Learned estimates of DFT results for materials that may not exist (not calculations)

ML-r2SCAN run on monoclinic Ru2SnSb (011) surface in P2_1/c finished: work function = 4.61 eV